crystal  space group  theory  mean electron effective mass [m_e]
LiZrIrSn  F-43m  ML-r²SCAN  1.50